Estimates from a network trained on simulations for possibly hypothetical materials.

With ML-r2SCAN+rVV10 with HSE06 band edges, we obtain for Sb (0001)/CuAlO₂ (01−12) (delafossite type) an electron barrier of 1.86 eV. With ML-r2SCAN+rVV10 with HSE06 band edges, we obtain for Zr (0001)/NaF (110) (rock salt type) an electron barrier of 1.75 eV. With ML-r2SCAN+rVV10 with HSE06 band edges, we obtain for Cu (001)/LaScO₃ (010) (orthorhombic perovskite type) an electron barrier of 3.08 eV. Calculations on RuAl (110)/LaGaO₃ (100) (orthorhombic perovskite type) with ML-r2SCAN+rVV10 with HSE06 band edges yield an electron barrier of 1.93 eV.